1. Cu₂SiSe₃(010)/TiO₂(100) (P4₂/mnm) junction: ML-r²SCAN+rVV10 with HSE06 band edges valence offset (film less substrate) 2.64 eV
2. P2/c GdTaO4(11-1) on R-3m Ba2PCl(10-14): ML-r²SCAN+rVV10 with HSE06 band edges (remark: 4f levels left out) valence offset (film less substrate) -3.47 eV
3. Pna21 BiInO3(100) on Ia-3 Dy2O3(110): ML-r²SCAN+rVV10 with HSE06 band edges (remark: 4f levels left out) valence offset (film less substrate) 0.57 eV
4. CaTe(100)/NaCl(110) junction: ML-r²SCAN+rVV10 with HSE06 band edges valence offset (film less substrate) 3.81 eV
5. K₃OI(100)/CdTe(110) junction: ML-r²SCAN+rVV10 with HSE06 band edges valence offset (film less substrate) -0.08 eV
6. BaAl₂O₄(0001)/MgF₂(110) junction: ML-r²SCAN+rVV10 with HSE06 band edges valence offset (film less substrate) 2.96 eV
7. MgBe₂N₂(10-11)/SrTiO₃(100) junction, fit 3: ML-r²SCAN+rVV10 with HSE06 band edges valence offset (film less substrate) 1.90 eV
8. F-43m HfPdSn(110) on C2/m As2Te3(001): ML-r²SCAN+rVV10 with HSE06 band edges valence offset (film less substrate) 0.19 eV
9. LuN(100)/RuAl₂(001) junction: ML-r²SCAN+rVV10 with HSE06 band edges valence offset (film less substrate) -1.19 eV
10. Ho₂O₂Se(0001)/MgTe₂O₅(001) junction: ML-r²SCAN+rVV10 with HSE06 band edges (remark: 4f levels left out) valence offset (film less substrate) 0.72 eV
11. RbNdS₂(0001)/WS₂(0001) junction: ML-r²SCAN+rVV10 with HSE06 band edges (remark: 4f levels left out) valence offset (film less substrate) 0.91 eV
12. F-43m BeS(110) on P21 HfZrO4(10-2) [ferroelectric hafnia (210)]: ML-r²SCAN+rVV10 with HSE06 band edges valence offset (film less substrate) 1.86 eV